According to ML-r²SCAN+rVV10 with HSE06 band edges, orthorhombic Sb₂S₃(101) contacted by delafossite PtCoO₂(011̄2) (remark: this method failed a lab check) has a Φ_Bn of 0.70 eV.
According to ML-r²SCAN with HSE06 band edges, substitutional indium on the aluminum site in AlScBaO₄ [P2₁2₁2₁, orthorhombic] (remark: further charges may be stable) has a (+1/0) charge transition level above the VBM of 0.93 eV.
At the ML-r²SCAN+U level, BaLu2CuO5 [Immm] (remark: without LO-TO splitting) shows a highest phonon wavenumber at q = 0 (without LO–TO splitting) of 685 cm⁻¹.
According to ML-r²SCAN+rVV10, In8SbP7 [P2/m] (temperature: 300) has a direction-averaged phonon thermal conductivity of the isotopically pure crystal at 300 K from the Boltzmann transport equation with r2SCAN of 13.8 W/m·K.
According to ML-r²SCAN+rVV10 with HSE06 band edges, an Au(110) contact to 1L SnS₂ (remark: this method failed a lab check) has a Φ_Bn of 0.16 eV.
According to ML-r²SCAN+D4, In2Ge4Te7 [Cm] has a shear modulus of 15.9 GPa.
At the ML-r2SCAN meta-GGA level, magnesium selenate (MgSeO₄) [Cmcm, orthorhombic] (remark: without LO-TO splitting) shows a highest phonon wavenumber at q = 0 (without LO–TO splitting) of 956 cm⁻¹.
At the ML-HSE06 hybrid DFT level, substitutional rhodium on the magnesium site in magnesium aluminate (MgAl₂O₄) [Cmcm, orthorhombic] (remark: further charges may be stable) shows a (0/−1) charge transition level above the VBM of 5.76 eV.